Estimates, from a fitted model

# ML-estimated Young's modulus [gigapascals]; ML-estimated θ_D [K]
Ir0.4Pt0.6 is 310 312
HfAlO2 (Fm-3m) is 316 515
Sr8Ga7.42Si38.58 is 110 421
Ge4Pt5 is 145 239
Mn3ZnO0.0768N0.8832 is 198 426
NbN0.9447Si0.0193 is 393 456
Zr0.82Y0.18O1.926 (Fm-3m) is 226 550
Ge2PtN2O2 is 146 381